# Predictions of a model fitted to DFT for real and hypothetical materials (not simulated directly)

Sn (100)–molybdite-structured MoO3 (100) interface; ML-r²SCAN+rVV10 with HSE06 band edges; electron barrier 0.4 eV
Cu2C4B2H3SBr [P-1]; ML-r²SCAN+rVV10; mean electron mass 1.6 m_e